{"formula": "SrAl2Ge2O8", "sg": "C2/c", "xc": "ML-r2SCAN", "energy distance from the lowest conduction band to the next [eV]": 1.37}
{"formula": "lithium hexafluoroantimonate(V) (LiSbF6)", "sg": "R-3", "xc": "ML-r2SCAN", "energy distance from the lowest conduction band to the next [eV]": 3.83}
{"formula": "Y3SiN3S2", "sg": "R-3", "xc": "ML-r2SCAN", "energy distance from the lowest conduction band to the next [eV]": 0.17}
{"formula": "scandium(III) chromate (Sc2Cr3O12)", "sg": "Pbcn", "xc": "ML-r2SCAN", "energy distance from the lowest conduction band to the next [eV]": 0.00}
{"formula": "FrSbCl4F2", "sg": "Ima2", "xc": "ML-r2SCAN+rVV10", "energy distance from the lowest conduction band to the next [eV]": 3.06}
{"formula": "C2Ag8N4O4Se", "sg": "P-1", "xc": "ML-r2SCAN+rVV10", "energy distance from the lowest conduction band to the next [eV]": 0.43}
{"formula": "copper barium tin sulfide (BaCu2SnS4)", "sg": "I222", "xc": "ML-r2SCAN", "energy distance from the lowest conduction band to the next [eV]": 1.29}
{"formula": "C10H10F2Se2", "sg": "P-1", "xc": "ML-r2SCAN+rVV10", "energy distance from the lowest conduction band to the next [eV]": 0.11}
{"formula": "Cs3Tb2YTe6", "sg": "C2/m", "xc": "ML-r2SCAN+rVV10", "energy distance from the lowest conduction band to the next [eV]": 0.27}
{"formula": "BaMg2Si2O7", "sg": "Pnma", "xc": "ML-r2SCAN", "energy distance from the lowest conduction band to the next [eV]": 0.88}
{"formula": "Bi3GaS6", "sg": "Cmc2_1", "xc": "ML-r2SCAN+rVV10", "energy distance from the lowest conduction band to the next [eV]": 0.05}
{"formula": "Mg2CdCl6", "sg": "P-31m", "xc": "ML-r2SCAN+rVV10", "energy distance from the lowest conduction band to the next [eV]": 1.60}